hexagonal LaGa2(10-12)/cubic LiF(100) interface
functional: ML-r²SCAN+rVV10 with HSE06 band edges
remark: this method failed a lab check
n-type Schottky barrier: 4.28 eV

cubic AuZn(111)/cubic AlP(110) interface
functional: ML-r²SCAN+rVV10 with HSE06 band edges
remark: this method failed a lab check
n-type Schottky barrier: 0.94 eV